Estimates, from a fitted model

For each compound: ML-estimated band-gap energy [electron-volts]; ML-estimated Debye temperature θ_D [kelvin]
AuAl5Se8 (gold aluminum selenide), 2.38 241
Pd0.9Cu0.1I2O6, 1.56 216
Ba8Ni10Fe12O41 (barium nickel iron oxide), 1.60 372
Bi3V0.59P0.41O7, 2.73 259
DyFeCu2N4O15, 2.49 315
Zr0.94Nb0.06NiSn, 0.50 390
ZnS0.38Se0.62, 2.91 292
Sr3Ge0.6Si0.4O (No. 62), 0.78 302